Neural-network predictions (not first-principles results).

Calculations on a (201)-oriented surface of ZFO (Pnma) with ML-r2SCAN+U yield a specific surface energy of 1.23 J m-2.